Surrogate-model predictions

- quartz (SiO2) (P3221), nearest-neighbour pair of the Sr_Si substitutional defect and one F atom in place of a host O atom: ML-HSE06 energy released by the reaction F_O(+1) + Sr_Si(-2) → F_O–Sr_Si(-1) 4.32 eV
- wurtzite AlN, interstitially diffusing Lu, q = +1: ML-r2SCAN migration barrier 1.63 eV
- β-Si3N4, nearest-neighbor pair of Re replacing a Si atom and Nb at a Si site: ML-predicted HSE06 binding energy for Nb_Si(+1) + Re_Si(+1) → Nb_Si–Re_Si(+2) -0.24 eV
- 4H-SiC, Be on Si's site next to interstitial Li: ML-HSE06 binding energy, neutral complex from neutral partners 4.25 eV
- C (Fd-3m), diffusing Fe interstitials in the +3 charge state, diamond-cubic: surrogate r2SCAN migration barrier 1.88 eV
- ZrSiO4 (I41/amd), S hopping via vacancies, zircon-type, on O's site, paired with a vacancy of O, charge 0: ML-estimated r2SCAN diffusion barrier 4.03 eV
- α-Al2O3, Li interstitial paired with one C atom in place of a host O atom at nearest-neighbour distance: ML-predicted HSE06 pair binding energy for a Fermi level at the valence band's top -1.95 eV
- zinc-blende ZnS, C on S's site next to interstitial Co: ML-estimated HSE06 (remark: shallow levels aren't counted) +1/0 level relative to the VBM 0.85 eV
- zinc-blende ZnSe, substitutional P on the Zn sublattice next to a Si atom occupying a Se site: ML-HSE06 binding energy (positive if they attract) (P_Zn(+1) + Si_Se(-1) → P_Zn–Si_Se(0)) 1.38 eV
- zinc-blende GaP, complex of the Br_P substitutional defect and one F atom in place of a host P atom at nearest-neighbour separation: surrogate HSE06 (remark: shallow levels aren't counted) thermodynamic charge transition level (+2/0) from the valence band 1.29 eV
- HfZrO4 (Pc), Mn on Zr's site next to a vacancy of Zr, an ordered alloy: ML-predicted HSE06 binding energy, neutral complex from neutral partners 0.63 eV
- SnO (P4/nmm), Hf migration by the interstitial mechanism, tetragonal, charge +4: estimated HSE06 diffusion barrier 1.25 eV
- bixbyite Sc2O3, Ga atom occupying an O site next to a Ga atom occupying a Sc site: surrogate HSE06 (remark: shallow levels aren't counted) +3/+1 level below the conduction band minimum 2.89 eV
- rutile (TiO2), H at an interstitial site paired with substitutional Sr on the Ti site at nearest-neighbour distance: surrogate HSE06 (remark: shallow levels aren't counted) transition level above valence band (+1/-1) 0.69 eV
- silicon, H interstitial immediately neighbouring P at a site normally held by Si: ML-HSE06 binding energy (positive if they attract) (Fermi level at the conduction band's bottom) 0.95 eV
- bulk 2H-WSe2, nearest-neighbour configuration of Ga substituting for W and Li substituting for W: ML-estimated HSE06 (remark: shallow levels aren't counted) E(0/-1) − E_VBM 0.42 eV
- zinc-blende InP, nearest-neighbour pair of B occupying one In site and the In vacancy: ML-estimated HSE06 fixed-charge binding energy for B_In(0) + v_In(-3) → B_In–v_In(-3) 0.05 eV
- Ge-I, F at an interstitial site in the first coordination shell of an extra Ni atom between lattice sites: ML-predicted HSE06 (remark: shallow levels aren't counted) transition level above valence band (+1/-1) 0.11 eV
- h-BN, Hf_B substitution paired with a missing N atom: estimated HSE06 energy gain upon Hf_B(0) + v_N(-1) → Hf_B–v_N(-1) 4.66 eV
- β-Ga2O3 (C2/m), extra C atom between lattice sites directly beside Ba occupying one Ga site: ML-HSE06 binding energy of the neutral pair 2.84 eV
- monoclinic HfO2 (P21/c), Al on Hf's site next to interstitial K: estimated HSE06 (remark: shallow levels aren't counted) +1/0 level relative to the VBM 0.62 eV
- ZnO (P63mc), N(O) diffusing via V(O) carrying total charge -1, wurtzite: surrogate HSE06 migration enthalpy 2.87 eV
- HfSiO4 (I41/amd), Cu on the Hf site paired with La at a Si site: ML-predicted HSE06 binding energy (positive if they attract) (Cu_Hf(-1) + La_Si(0) → Cu_Hf–La_Si(-1)) 2 eV
- rutile SnO2, Na_Sn-H_i complex: ML-predicted HSE06 (remark: shallow levels aren't counted) E(0/-1) − E_VBM 0.91 eV
- wurtzite GaN, Br on N's site next to Cd on Ga's site: ML-HSE06 Fermi-level-dependent binding energy at mid-gap 1.28 eV
- monoclinic ZrO2, nearest-neighbor pair of a sodium atom at an interstitial site and an Y_Zr substitution: ML-predicted HSE06 (remark: shallow levels aren't counted) transition level above valence band (+1/0) 0.36 eV
- zinc-blende SiGe, O_i interstitial beside a N atom at an interstitial site, an ordered alloy: ML-HSE06 (remark: shallow levels aren't counted) E(+1/0) − E_VBM 0.48 eV
- A-La2O3, nearest-neighbor pair of an extra, interstitial C atom and a P atom occupying a La site: ML-predicted HSE06 E_B (neutral) 3.08 eV
- rutile GeO₂ (P4₂/mnm), defect pair of a vanadium interstitial and interstitial germanium: estimated HSE06 binding energy (neutral defects, positive means attraction) 2.22 eV
- rhombohedral LaAlO3 (R-3c), nearest-neighbor pair of Re substituting for La and a B atom occupying an Al site: estimated HSE06 (remark: shallow levels aren't counted) location of ε(+3/+2) above the valence band edge 1.75 eV
- zinc-blende GaAs (F-43m), complex of Zr at a site normally held by Ga and Si on the Ga sublattice at nearest-neighbour separation: ML-HSE06 (remark: shallow levels aren't counted) ε(+2/0) referenced to the valence band edge 1.33 eV
- zinc-blende ZnTe, Si substituting for Zn directly beside the V_Te defect: ML-estimated HSE06 (remark: shallow levels aren't counted) 0/-1 level, VBM-referenced 2.11 eV